* Mg₄SSe₃ (space group #31): ML-r²SCAN + SOC r2SCAN Eg w/ SOC 3.54 eV
* Mg₄MnS₅ (space group #119): ML-r²SCAN + SOC r2SCAN Eg w/ SOC 3.24 eV
* Cs2PdSi5S12 (space group I4/mcm): ML-r²SCAN + SOC r2SCAN Eg w/ SOC 2.11 eV
* B₂O₁₀Se₃Tl₂ (space group #62): ML-r²SCAN + SOC r2SCAN Eg w/ SOC 3.95 eV